{"compound": "MgPdTeO6", "space_group": "No. 163", "method": "ML-r2SCAN", "highest longitudinal phonon frequency at gamma [cm-1]": 704}
{"compound": "In2BiF5", "space_group": "No. 62", "method": "ML-r2SCAN", "highest longitudinal phonon frequency at gamma [cm-1]": 421}
{"compound": "MgHgZn2Se4", "space_group": "I-42m", "method": "ML-r²SCAN+rVV10", "highest longitudinal phonon frequency at gamma [cm-1]": 323}
{"compound": "Cs2MoF6", "space_group": "No. 63", "method": "ML-r²SCAN+U", "highest longitudinal phonon frequency at gamma [cm-1]": 615}
{"compound": "Ba2MgSb2", "space_group": "Cmc21", "method": "ML-r²SCAN+rVV10", "highest longitudinal phonon frequency at gamma [cm-1]": 245}
{"compound": "SrBeInSe3", "space_group": "No. 11", "method": "ML-r²SCAN+rVV10", "highest longitudinal phonon frequency at gamma [cm-1]": 528}
{"compound": "RbAs4O6I", "space_group": "No. 191", "method": "ML-r2SCAN", "highest longitudinal phonon frequency at gamma [cm-1]": 799}
{"compound": "Ba3SrCd2S6", "space_group": "No. 12", "method": "ML-r²SCAN+rVV10", "highest longitudinal phonon frequency at gamma [cm-1]": 289}
{"compound": "Sr2As2O7", "space_group": "Pnma", "method": "ML-r2SCAN", "highest longitudinal phonon frequency at gamma [cm-1]": 929}
{"compound": "BiInSe3", "space_group": "Pnma", "method": "ML-r2SCAN", "highest longitudinal phonon frequency at gamma [cm-1]": 209}
{"compound": "La2SnO5", "space_group": "No. 194", "method": "ML-r2SCAN", "highest longitudinal phonon frequency at gamma [cm-1]": 686}
{"compound": "KNaSb2O4", "space_group": "No. 5", "method": "ML-r2SCAN", "highest longitudinal phonon frequency at gamma [cm-1]": 710}